README: all listed values are machine-learned estimates of what the stated method would give and should not be cited as calculations or measurements. Some random noise has been added.

For a system consisting of a complex of an interstitial Ta atom and a single Bi atom replacing O at nearest-neighbour separation in ZrSiO4, the estimated HSE06 pair dissociation energy (energy needed to split the neutral pair into isolated neutral defects) is about 4.1 eV.
Turning to wurtzite GaN with the Hf interstitial sitting right next to the Cr interstitial (remark: all defects neutral), the estimated HSE06 binding energy amounts to about 1.6 eV.
For SiGe, ordered as zinc blende (the real alloy is random) containing one vanadium atom in an interstitial position and Se at a site normally held by Ge as nearest neighbours, the estimated HSE06 binding energy (neutral pair relative to its separate neutral parts, positive if bound) is 1.1 eV.
The predicted work of separation after relaxation for the CuPd(110)/delafossite-type PtCoO2(11-20) interface with an amount of N equivalent to 0.50 ML (remark: this method has passed no lab check, and failed one on pairs that react), using estimated r2SCAN+rVV10, is about 1.24 J/m².
Evaluating the binding energy for a defect pair in fluorite CaF2 with the O interstitial next to the O-on-F substitution (remark: all defects neutral) with estimated HSE06 gives 1.96 eV.
We consider substitutional Pt on the Ga site and the As vacancy side by side in GaAs (F-43m) (remark: all defects neutral), for which the estimated HSE06 binding energy is 1.49 eV.
Note that the estimated r2SCAN separation energy per unit area (after relaxation, impurity kept on the side that minimizes the energy) for Au(111)/Ni2Si(210) (Co2Si structure) with O at an areal density of 4.8 nm^-2 between film and substrate (remark: not checked against measurements) is 1.00 J/m².
If you need the interfacial work of separation (both surfaces relaxed, impurity retained by the one that binds it more strongly) for Pb(111) on Ti-ended Ti2AlC(0001) (211 MAX structure) with C at 1.14 monolayer coverage where the two meet (remark: this method has passed no lab check, and failed one on pairs that react), estimated r2SCAN+rVV10 gives 0.9 J/m2.
According to estimated r2SCAN, the interfacial dopant segregation energy for Bi occupying one Si site at the interface that Si(001) forms with Hf3Ge2 (remark: an idealized interface) equals -1.12 eV.
The binding energy (energy released when two neutral defects form a neutral pair) obtained with estimated HSE06 for a single Cu atom replacing Zr as a nearest neighbour of interstitial Co in ZrSiO4 is about 6.56 eV.
The binding energy (neutral pair relative to its separate neutral parts, positive if bound) that estimated HSE06 assigns to a single Li interstitial and substitutional Br on the Ge site on neighbouring sites in SiGe (F-43m) is about 0.8 eV.
